ML-r²SCAN predicts that a (221)-oriented Ca15MnAl3Si2Sb3 surface (Cmmm) has a surface energy of 0.7 J/m2.

ML-HSE06 + spin-orbit coupling predicts that the interface of MgSeTe (Te content 75%) with GaSb on a (110) GaSb substrate (remark: this method failed a lab check) has a hole barrier from the first layer into the second of -1.6 eV.